Estimated by a model fitted to DFT

Crystal	Symmetry	System	Theory	Migration barrier [eV]
MgO	Fm$\bar{3}$m, No. 225	diffusion of interstitial manganese, rock-salt, charge state +1	estimated DFT (r2SCAN)	0.38